formula	symmetry	case	method	remark	result
Zr5Si3 on β-Ga2O3(-201)	-	-	ML-r²SCAN	-	specific interface energy γ_i -2.82 J/m²
TiAl(101) on Mo2C(111) (ζ-Fe2N structure)	-	-	ML-r2SCAN+rVV10	this method failed a lab check	interface separation energy 3.76 J/m²
monoclinic InCsP₂S₇	C2, #5	-	ML-HSE06	-	optical dielectric constant 4.37
cubic gold	Fm-3m, #225	dilute V solute	ML-r²SCAN	-	enthalpy of dissolution of the solute from its elemental form -0.27 eV